Surrogate-model predictions

At the ML-HSE06 level, substitutional Ga on the N site adjacent to Ti occupying one Al site in wurtzite AlN (remark: shallow levels aren't counted) shows a position of the +3/+2 level above the VBM of 0.95 eV. According to ML-predicted HSE06, a single Hf interstitial adjacent to a single Ti atom replacing Hf in monoclinic HfO2 (remark: shallow levels aren't counted) has a position of the +3/+2 level above the VBM of 3.13 eV. At the ML-HSE06 level, the In_Ga-Mn_Ga complex in β-Ga2O3 (C2/m) (remark: shallow levels aren't counted) shows a thermodynamic +1/0 level above the valence band of 1.7 eV. According to ML-estimated HSE06, a vacancy left by a missing N atom in the first coordination shell of interstitial Co in wurtzite GaN (P63mc) (remark: shallow levels aren't counted) has a +2/+1 ionization level above the VBM of 1.95 eV. According to ML-estimated HSE06, W substituting for Zr as a nearest neighbour of a single Cl interstitial in monoclinic ZrO2 (remark: shallow levels aren't counted) has a transition level above valence band (+3/+2) of 2 eV. At the ML-HSE06 level, the nearest-neighbour pair of substitutional Al on the Si site and Se at a site normally held by C in 4H-SiC (P63mc) (remark: shallow levels aren't counted) shows a location of ε(0/-1) above the valence band edge of 3 eV. According to ML-HSE06, the Si-on-Al substitution immediately neighbouring interstitial Co in α-Al2O3 (remark: shallow levels aren't counted) has a transition level for +2/0 relative to the VBM of 5.9 eV. At the ML-HSE06 level, the Al_Si-Cu_Si pair in HfSiO4 (I41/amd) (remark: shallow levels aren't counted) shows a E(-2/-3) − E_VBM of 2.62 eV. At the surrogate HSE06 level, the nearest-neighbour pair of K at an interstitial site and a single Cr interstitial in antiferrodistortive SrTiO3 (remark: shallow levels aren't counted) shows a transition level above valence band (+2/+1) of 3.07 eV. At the estimated HSE06 level, the Cd_Mg-Zr_Mg pair in MgO (Fm-3m) (remark: shallow levels aren't counted) shows a thermodynamic charge transition level (+3/+2) from the valence band of 0.12 eV. At the estimated HSE06 level, a complex of a vanadium interstitial defect and P at the Si position in zinc-blende SiGe (modeled as an ordered alloy) (remark: shallow levels aren't counted) shows a transition level above valence band (+2/+1) of 0.47 eV. According to surrogate HSE06, Br on As's site next to Te on As's site in ZB GaAs (remark: shallow levels aren't counted) has a transition level for +3/+1 relative to the VBM of 0.73 eV. At the surrogate HSE06 level, a nearest-neighbor pair of yttrium substituting for germanium and titanium replacing a germanium atom in quartz-type GeO2 (remark: shallow levels aren't counted) shows a transition level above valence band (+2/+1) of 0.41 eV. According to surrogate HSE06, N on O's site next to interstitial Cu in anatase TiO2 (remark: shallow levels aren't counted) has a +7/+6 level relative to the VBM of 1.26 eV. According to estimated HSE06, the nearest-neighbour pair of Ge at a site normally held by Zn and the H_i defect in InGaZnO4 (P2/m) (an ordered alloy) (remark: shallow levels aren't counted) has a +3/+1 charge-state transition energy above the VBM of 2.91 eV. According to ML-HSE06, a complex of substitutional molybdenum on the silicon sublattice and oxygen at a nitrogen site in orthorhombic Si2N2O (remark: shallow levels aren't counted) has a (+1/0) level measured from the valence band maximum of 3.46 eV. According to estimated HSE06, the F_i-F_i pair in diamond (remark: shallow levels aren't counted) has a ε(-1/-2) above the valence band maximum of 1.3 eV. At the estimated HSE06 level, Cd on Y's site next to Ge on Y's site in bixbyite Y2O3 (remark: shallow levels aren't counted) shows an energy of the 0/-2 transition above the valence band top of 3.92 eV. According to ML-HSE06, the Li_i-Na_i complex in α-quartz SiO2 (remark: shallow levels aren't counted) has an energy of the +2/0 transition above the valence band top of 5.12 eV. According to ML-estimated HSE06, tin on the zinc site paired with yttrium at a zinc site in zincite (ZnO) (remark: shallow levels aren't counted) has a position of the +3/+2 level above the VBM of 1.95 eV. According to ML-HSE06, the As_Mo-Se_S complex in molybdenite (MoS2) (P63/mmc) (remark: shallow levels aren't counted) has a ε(0/-1) above the valence band maximum of 0.26 eV. At the ML-predicted HSE06 level, Li on the Ga site next to substitutional Te on the P sublattice in 3C-GaP (remark: shallow levels aren't counted) shows an energy of the 0/-1 transition above the valence band top of 0.26 eV. According to ML-HSE06, a complex of sodium at a boron site and a H_i interstitial in zinc-blende BAs (remark: shallow levels aren't counted) has a E(+1/0) − E_VBM of 0.41 eV.